A fitted model's guesses (not calculations)

1. AuZn(110) [Pm-3m] on top of germanium(111) [Fd-3m]: ML-r2SCAN+rVV10 with HSE06 band edges (remark: this method failed a lab check) electron Schottky barrier 0.69 eV
2. scandium trialuminide (111) [Pm-3m] on top of holmium nitride (100) [Fm-3m]: ML-r2SCAN+rVV10 with HSE06 band edges (remark: this method failed a lab check; 4f levels left out) electron Schottky barrier -0.22 eV
3. copper diselenide (010) [Pnnm] on top of magnesium tungstate (110) [P2/c]: ML-r2SCAN+rVV10 with HSE06 band edges (remark: this method failed a lab check) electron Schottky barrier 1.42 eV
4. TiRu(100) [Pm-3m] on top of praseodymium aluminate (0001) [R-3c]: ML-r2SCAN+rVV10 with HSE06 band edges (remark: this method failed a lab check; 4f levels left out) electron Schottky barrier 1.26 eV
5. nickel monoaluminide (110) [Pm-3m] on top of Ba2NF(10-14) [R-3m]: ML-r2SCAN+rVV10 with HSE06 band edges (remark: this method failed a lab check) electron Schottky barrier 0.53 eV
6. thorium(111) [Fm-3m] on top of magnesium oxide (100) [Fm-3m]: ML-r2SCAN+rVV10 with HSE06 band edges (remark: this method failed a lab check) electron Schottky barrier 2.23 eV
7. Hf2Te(001) [C2/m] on top of yttrium oxyfluoride (0001) [R-3m]: ML-r2SCAN+rVV10 with HSE06 band edges (remark: this method failed a lab check) electron Schottky barrier 1.70 eV
8. Zr3Te(110) [I-4] on top of barium selenide (100) [Fm-3m], coincidence cell 2: ML-r2SCAN+rVV10 with HSE06 band edges (remark: this method failed a lab check) electron Schottky barrier 0.19 eV
9. NdZn(100) [Pm-3m] on top of scandium(III) selenide (001) [Fddd]: ML-r2SCAN+rVV10 with HSE06 band edges (remark: this method failed a lab check; 4f levels left out) electron Schottky barrier 0.08 eV
10. iridium oxide (110) [P4_2/mnm] on top of lanthanum oxytelluride (101) [I4/mmm]: ML-r2SCAN+rVV10 with HSE06 band edges (remark: this method failed a lab check) electron Schottky barrier 2.45 eV
11. V6Si5(011) [Ibam] on top of antimony trisulfide (101) [Pnma]: ML-r2SCAN+rVV10 with HSE06 band edges (remark: this method failed a lab check) electron Schottky barrier 0.72 eV
12. Pm-3m YPd3(100) on Cmc21 Gd3GaO6(110): ML-r2SCAN+rVV10 with HSE06 band edges (remark: this method failed a lab check; 4f levels left out) electron Schottky barrier 1.81 eV
13. Cmc21 MoP2(111) on I4/mmm Ca4Sb2O(001): ML-r2SCAN+rVV10 with HSE06 band edges (remark: this method failed a lab check) electron Schottky barrier 0.88 eV
14. nickel monosilicide (001) [Pnma] on top of samarium oxysulfide (01-11) [P-3m1]: ML-r2SCAN+rVV10 with HSE06 band edges (remark: this method failed a lab check; 4f levels left out) electron Schottky barrier 1.06 eV
15. niobium-tin(110) [Pm-3n] on top of potassium fluoride (100) [Fm-3m], coincidence cell 2: ML-r2SCAN+rVV10 with HSE06 band edges (remark: this method failed a lab check) electron Schottky barrier 1.40 eV
16. Fm-3m Pb(100) on I222 Ag2BaSnSe4(001), fit 3: ML-r2SCAN+rVV10 with HSE06 band edges (remark: this method failed a lab check) electron Schottky barrier 0.45 eV
17. yttrium dodecaboride (111) [Fm-3m] on top of silicon nitride (10-10) [P31c]: ML-r2SCAN+rVV10 with HSE06 band edges (remark: this method failed a lab check) electron Schottky barrier 3.91 eV
18. titanium disilicide (010) [Fddd] on top of zirconia(101) [P4_2/nmc]: ML-r2SCAN+rVV10 with HSE06 band edges (remark: this method failed a lab check) electron Schottky barrier 1.39 eV
19. P-3m1 SiTe2(10-10) on Fm-3m Rb2PbCl6(100): ML-r2SCAN+rVV10 with HSE06 band edges (remark: this method failed a lab check) electron Schottky barrier 0.53 eV
20. aluminum(100) [Fm-3m] on top of lead telluride (100) [Fm-3m]: ML-r2SCAN+rVV10 with HSE06 band edges (remark: this method failed a lab check) electron Schottky barrier -0.27 eV
21. MgAu(110) [Pm-3m] on top of zinc sulfide (0001)A [P6_3mc] [4H polytype]: ML-r2SCAN+rVV10 with HSE06 band edges (remark: this method failed a lab check) electron Schottky barrier 1.69 eV
22. dinickel silicide (100) [Pnma] on top of strontium metasilicate (11-1) [C2/c]: ML-r2SCAN+rVV10 with HSE06 band edges (remark: this method failed a lab check) electron Schottky barrier 2.05 eV
23. carbon(0001) [P6_3/mmc] on top of RbLuO2(10-14) [R-3m]: ML-r2SCAN+rVV10 with HSE06 band edges (remark: this method failed a lab check) electron Schottky barrier 4.25 eV
24. ditungsten carbide (010) [Pbcn] on top of cobalt aluminate (110) [Fd-3m], coincidence cell 2: ML-r2SCAN+rVV10 with HSE06 band edges (remark: this method failed a lab check) electron Schottky barrier 2.67 eV
25. P21/m Pt6Si5(001) on P63mc AlN(10-10): ML-r2SCAN+rVV10 with HSE06 band edges (remark: this method failed a lab check) electron Schottky barrier 2.81 eV
26. copper diselenide (010) [Pnnm] on top of zinc aluminate (110) [Fd-3m]: ML-r2SCAN+rVV10 with HSE06 band edges (remark: this method failed a lab check) electron Schottky barrier 3.09 eV
27. platinum(100) [Fm-3m] on top of calcium zirconate (100) [Pnma]: ML-r2SCAN+rVV10 with HSE06 band edges (remark: this method failed a lab check) electron Schottky barrier 2.52 eV
28. Pd13Te3(100) [Fd-3m] on top of nickel oxide (100) [Fm-3m]: ML-r2SCAN+rVV10 with HSE06 band edges (remark: this method failed a lab check) electron Schottky barrier 2.70 eV
29. Ni3Sn4(001) [C2/m] on top of InGaP2(100) [P-4m2] [zincblende (110)]: ML-r2SCAN+rVV10 with HSE06 band edges (remark: this method failed a lab check) electron Schottky barrier 1.00 eV
30. Immm V3B4(001) on R-3m Cs2O(0001): ML-r2SCAN+rVV10 with HSE06 band edges (remark: this method failed a lab check) electron Schottky barrier 1.65 eV
31. lanthanum monotelluride (100) [Fm-3m] on top of cadmium selenide (110) [F-43m]: ML-r2SCAN+rVV10 with HSE06 band edges (remark: this method failed a lab check) electron Schottky barrier -0.34 eV
32. Pnnm PtGe2(110) on F-43m InP(100): ML-r2SCAN+rVV10 with HSE06 band edges (remark: this method failed a lab check) electron Schottky barrier 0.48 eV